ML-r²SCAN+U gives monoclinic CsLiV₂Si₄O₁₂ in C2/m a predicted bandgap energy of 1.65 eV. ML-r²SCAN+rVV10 gives orthorhombic Sr₃O₂Te in Pmmn a predicted bandgap energy of 2.42 eV. ML-DFT-r2SCAN gives Pb4C2IBr3O6 in P21 a predicted bandgap energy of 3.34 eV. ML-DFT-r2SCAN predicts that tetragonal SrHfTlPd₂Au₃ in P4/mmm has a predicted bandgap energy of 0.00 eV. ML-DFT-r2SCAN gives hexagonal Ga₃Ge in P6₃/mmc a predicted bandgap energy of 0.00 eV. ML-DFT-r2SCAN predicts that triclinic Rb₂Zr₃TiCr₃As₇ in P1̄ has a predicted bandgap energy of 0.00 eV. ML-DFT-r2SCAN predicts that trigonal Nb₃Fe₃CoCu in P3̄m1 has a predicted bandgap energy of 0.00 eV. ML-DFT-r2SCAN gives TiNiZn in P-3m1 a predicted bandgap energy of 0.00 eV. ML-r²SCAN+U predicts that hexagonal Ba₃FeV₂Ag₉ in P6₃/mmc has a predicted bandgap energy of 0.00 eV. ML-r²SCAN+rVV10 predicts that triclinic C₈H₁₀Br₂N₆Zn in P1̄ has a predicted bandgap energy of 3.55 eV. ML-DFT-r2SCAN gives La2Pt6Al in R-3m a predicted bandgap energy of 0.00 eV. ML-DFT-r2SCAN predicts that Rb2LaNb2O7 in Cmcm has a predicted bandgap energy of 0.00 eV. ML-r²SCAN+rVV10 gives CaLa4Sc3CuTe13 in Cm a predicted bandgap energy of 0.00 eV. ML-DFT-r2SCAN predicts that Sm3Pd7Si4 in Immm (remark: 4f levels left out) has a predicted bandgap energy of 0.00 eV. ML-DFT-r2SCAN predicts that tetragonal Mn₂Co₅GeB₂ in P4/mbm has a predicted bandgap energy of 0.00 eV. ML-DFT-r2SCAN gives hexagonal Y₂Co₃TcP₄ in P6̄m2 a predicted bandgap energy of 0.00 eV.